ML-r²SCAN gives rhombohedral holmium oxyfluoride an effective mass of holes of 2.75 m0.
ML-r²SCAN+rVV10 gives In₂SnSeI₂Cl₄ in P1, #1 an effective mass of holes of 1.75 m0.
ML-r²SCAN predicts that SnMoO₅ in C2/m, #12 has an effective mass of holes of 2.72 m0.
ML-r²SCAN predicts that La4ZrO4Se4 in C2/m has an effective mass of holes of 1.08 m0.
ML-r²SCAN+rVV10 gives CsTl₂KBr₄ in R3, #146 an effective mass of holes of 2.12 m0.
ML-r²SCAN gives AlVO4 in C2221 an effective mass of holes of 4.0 m0.
ML-r²SCAN+rVV10 gives CsSbH₂Cl₈ in P1̄, #2 an effective mass of holes of 6.1 m0.
ML-r²SCAN gives KNaNb2O6 in P4/mmm an effective mass of holes of 2.01 m0.
ML-r²SCAN gives KBa₃RuO₆ in P1̄, #2 an effective mass of holes of 12.9 m0.
ML-r²SCAN+rVV10 predicts that Sc₄SeS₅ in Cm, #8 has an effective mass of holes of 0.70 m0.
ML-r²SCAN predicts that Li₂SrPbF₈ in I4̄, #82 has an effective mass of holes of 16.3 m0.
ML-r²SCAN+U gives Co₃Sb(PO₄)₄ in Pm, #6 an effective mass of holes of 9.8 m0.
ML-r²SCAN+rVV10 gives ZnScInSe₃ in P2₁/m, #11 an effective mass of holes of 0.66 m0.
ML-r²SCAN gives SrBeSbF in P4/nmm an effective mass of holes of 0.38 m0.
ML-r²SCAN+rVV10 predicts that C15H10Br2O2 in C2 has an effective mass of holes of 7.2 m0.
ML-r²SCAN predicts that Ca₃Ge₂As₄ in C2/c, #15 has an effective mass of holes of 0.59 m0.